Machine-learning estimates, not calculations

Within ML-predicted r2SCAN+rVV10, Pnma Ru2Si(010) on Fd-3m LaRu2(100) is found to have a work per unit area to separate the interface into two free surfaces of 3.8 J/m2. Within ML-predicted r2SCAN+rVV10, a hexagonal rhenium(0001)/monoclinic CuAl(001) junction is found to have a work per unit area to separate the interface into two free surfaces of 3.6 J/m2. Within ML-predicted r2SCAN+rVV10, a tetragonal nickel fluoride (101)/titanium dioxide (101) [P4$_2$/mnm] junction is found to have a work per unit area to separate the interface into two free surfaces of 2.4 J/m2. P6/mmm ZrB2(10-11) on Pm-3m YbIn(110) was studied in ML-predicted r2SCAN+rVV10, where its work per unit area to separate the interface into two free surfaces equals 2.6 J/m2. Within ML-predicted r2SCAN+rVV10, a tetragonal gadolinium vanadate (100)/orthorhombic calcium sulfate (001) junction is found to have a work per unit area to separate the interface into two free surfaces of 0.7 J/m2. Within ML-predicted r2SCAN+rVV10, Fm-3m Rh(110) on Fm-3m VN(100) is found to have a work per unit area to separate the interface into two free surfaces of 2.9 J/m2. Within ML-predicted r2SCAN+rVV10, a cubic palladium(110)/cubic Ti$_3$AlC(111) junction is found to have a work per unit area to separate the interface into two free surfaces of 5 J/m2. a tungsten(100) [Pm-3n]/cubic Mo$_3$Ge(100) junction was studied in ML-predicted r2SCAN+rVV10, where its work per unit area to separate the interface into two free surfaces equals 6.4 J/m2. Within ML-predicted r2SCAN+rVV10, a tetragonal tungsten monoboride (001)/cubic aluminum antimonide (100) junction (remark: this method failed a lab check: work of separation) is found to have a work per unit area to separate the interface into two free surfaces of 1.8 J/m2. a rhombohedral KYS$_2$(0001)/cubic gallium arsenide (111)B junction was studied in ML-predicted r2SCAN+rVV10, where its work per unit area to separate the interface into two free surfaces equals 0.6 J/m2. Within ML-predicted r2SCAN+rVV10, an orthorhombic scandium monogermanide (010)/tetragonal hafnium silicate (100) junction (remark: this method failed a lab check: work of separation) is found to have a work per unit area to separate the interface into two free surfaces of 1 J/m2. Within ML-predicted r2SCAN+rVV10, a rhombohedral RbTmS$_2$(10-14)/rhombohedral bismuth telluride (0001) junction is found to have a work per unit area to separate the interface into two free surfaces of 0.3 J/m2. Within ML-predicted r2SCAN+rVV10, a cubic dysprosium dihydride (111)/rhombohedral LaCuO$_2$(11-20) junction (remark: this method failed a lab check: work of separation) is found to have a work per unit area to separate the interface into two free surfaces of 1 J/m2. a rhombohedral scandium borate (10-14)/tetragonal barium titanate (210) junction was studied in ML-predicted r2SCAN+rVV10, where its work per unit area to separate the interface into two free surfaces equals 1.1 J/m2. a cubic protactinium nitride (100)/hexagonal cadmium selenide (10-10) junction was studied in ML-predicted r2SCAN+rVV10 (remark: this method failed a lab check: work of separation), where its work per unit area to separate the interface into two free surfaces equals 1.2 J/m2. a hexagonal titanium(0001)/orthorhombic zirconia(100) junction was studied in ML-predicted r2SCAN+rVV10 (remark: this method failed a lab check: work of separation), where its work per unit area to separate the interface into two free surfaces equals 3.2 J/m2.